MnNi14Ga (Cmmm) by ML-DFT-r2SCAN → θ_Debye 490 K
AlNi₃N (Pm-3m) by ML-DFT-r2SCAN → θ_Debye 522 K